Be<sub>2</sub>Er<sub>2</sub>GeO<sub>7</sub> [#113] by ML-DFT-HSE06 => clamped-ion dielectric permittivity ε(∞) 3.4
MgSb<sub>2</sub>Se<sub>3</sub>Sn<sub>2</sub>Te<sub>3</sub> [#7] by ML-DFT-r2SCAN => clamped-ion dielectric permittivity ε(∞) 20
LiNa<sub>3</sub>O<sub>7</sub>P<sub>2</sub> [#20] by ML-DFT-r2SCAN => clamped-ion dielectric permittivity ε(∞) 2.3
Mn2NiCl2O10 [P21/c] by ML-r2SCAN+U and HSE06 => clamped-ion dielectric permittivity ε(∞) 3.3
Au<sub>2</sub>BaGe<sub>2</sub>NaS<sub>6</sub> [#23] by ML-r2SCAN and r2SCAN+rVV10 => clamped-ion dielectric permittivity ε(∞) 6.0
Cd<sub>4</sub>MgSe<sub>5</sub> [#160] by ML-DFT-HSE06 => clamped-ion dielectric permittivity ε(∞) 5.6
Al<sub>4</sub>HgSb<sub>4</sub>Te [#160] by ML-DFT-r2SCAN => high-frequency dielectric constant ε<sub>∞</sub> (r2SCAN) 11
Sr3HfMnVP4O19 [P-1] by ML-r2SCAN+U and PBEsol+U => clamped-ion dielectric permittivity ε(∞) 3.7